Surrogate-model predictions

## bixbyite In2O3 in Ia-3, H_i defect with Cl at a site normally held by O as its nearest neighbour
estimated HSE06 results
neutral-state association energy: -0.31 eV

## BN in F-43m, tantalum substituting for boron next to a boron vacancy
surrogate HSE06 results
binding energy (attraction positive) for Ta_B(+2) + v_B(-1) → Ta_B–v_B(+1): 3.55 eV